Task: estimate the ML-HSE06 result for the (111) surface of C5H2F4N2 (P21/c) (from the bulk band edges).
Answer: IP 7.59 eV

Q: What does ML-r²SCAN+rVV10 give for the (211) surface of Cd3BeTe4 (I-42m) (from the bulk band edges)?
A: The IP is 5.56 eV.

Task: estimate the ML-HSE06 result for the (0001) surface plane of BaNb2O11As2 (R-3c) (from the bulk band edges).
Answer: IP 6.31 eV

Q: What does ML-r2SCAN give for the (132) surface plane of TiGeO4 (Cmcm) (from the bulk band edges)?
A: The IP is 7.98 eV.

Q: What does ML-r²SCAN+rVV10 give for the (20-1) surface of Si11As4 (C2/m) (from the bulk band edges)?
A: The IP is 4.98 eV.

Task: estimate the ML-r2SCAN result for the (001) surface plane of SrCaBaV2O8 (P21/m) (from the bulk band edges).
Answer: IP 5.56 eV

Task: estimate the ML-r2SCAN result for the (10-1) surface of Nd2CuTiO6 (P-1) (from the bulk band edges) (remark: 4f levels left out).
Answer: IP 5.24 eV

Task: estimate the ML-HSE06 result for the (101) surface plane of SnMgAg2Se4 (I-42m) (from the bulk band edges).
Answer: IP 6.10 eV

Task: estimate the ML-r2SCAN result for the (001) surface plane of SnSr2O4 (I4/mmm) (from the bulk band edges).
Answer: IP 4.59 eV

Q: What does ML-r²SCAN+rVV10 give for the (103) surface plane of Y2Te3 (Fddd) (from the bulk band edges)?
A: The IP is 5.13 eV.

Task: estimate the ML-r2SCAN result for the (111) surface plane of Ti4SrBa3N8 (P212121) (from the bulk band edges).
Answer: IP 2.82 eV

Task: estimate the ML-r²SCAN+rVV10 result for the (100) surface plane of SnFe2S2Br2 (P21/c) (from the bulk band edges).
Answer: IP 5.40 eV

Task: estimate the ML-r2SCAN result for the (331) surface plane of pyrochlore Zr2Nd2O7 (from the bulk band edges) (remark: 4f levels left out).
Answer: IP 5.62 eV

Task: estimate the ML-r2SCAN result for the (101) surface of CaCdZn2O4 (I-42m) (from the bulk band edges).
Answer: IP 5.08 eV

Task: estimate the ML-r2SCAN result for the (02-1) surface plane of ZnLaLuO4 (P-1) (from the bulk band edges).
Answer: IP 5.55 eV

Q: What does ML-HSE06 give for the (101) surface plane of CaMgSe2 (I-42d) (from the bulk band edges)?
A: The IP is 6.10 eV.

Task: estimate the ML-HSE06 result for the (001) surface of Sr3Fe2O8 (C2/m) (from the bulk band edges).
Answer: IP 4.23 eV

Q: What does ML-r2SCAN give for the (101) surface plane of MgRbP (P4/nmm) (from the bulk band edges)?
A: The IP is 2.69 eV.

Q: What does ML-r2SCAN give for the (111) surface of Sr2CaMoO6 (Fm-3m) (from the bulk band edges)?
A: The IP is 3.51 eV.

Task: estimate the ML-HSE06 result for the (0001) surface of Ra5PtOF12 (R-3m) (from the bulk band edges).
Answer: IP 6.50 eV

Task: estimate the ML-r2SCAN result for the (01-12) surface plane of CeBa4O6 (R-3c) (from the bulk band edges).
Answer: IP 2.69 eV

Q: What does ML-r²SCAN+rVV10 give for the (001) surface of C7H7BrN2S (P1) (from the bulk band edges)?
A: The IP is 5.52 eV.

Task: estimate the ML-r2SCAN result for the (100) surface plane of MnTe2 (Pa-3) (from the bulk band edges).
Answer: IP 4.82 eV

Q: What does ML-HSE06 give for the (100) surface of NH4RhF4 (P42/mbc) (from the bulk band edges)?
A: The IP is 7.41 eV.

Q: What does ML-HSE06 give for the (110) surface of Tl3UPu2Te6 (C2/m) (from the bulk band edges)?
A: The IP is 4.63 eV.

Task: estimate the ML-HSE06 result for the (100) surface plane of CrRbF3 (C2/m) (from the bulk band edges).
Answer: IP 4.24 eV

Task: estimate the ML-HSE06 result for the (010) surface of RaPbSi2O6 (Cmcm) (from the bulk band edges).
Answer: IP 5.19 eV

Task: estimate the ML-r2SCAN result for the (110) surface of Cu2FeInS4 (C2/m) (from the bulk band edges).
Answer: IP 5.43 eV

Q: What does ML-HSE06 give for the (103) surface plane of AlAgSe2 (I-42d) (from the bulk band edges)?
A: The IP is 6.55 eV.

Q: What does ML-HSE06 give for the (001) surface plane of Ga2MgF8 (P21/c) (from the bulk band edges)?
A: The IP is 12.06 eV.

Task: estimate the ML-r²SCAN+rVV10 result for the (21-1) surface plane of MgLiNaSiTe4 (Pc) (from the bulk band edges).
Answer: IP 5.65 eV

Task: estimate the ML-r2SCAN result for the (010) surface plane of YSeO3F (P21/m) (from the bulk band edges).
Answer: IP 7.27 eV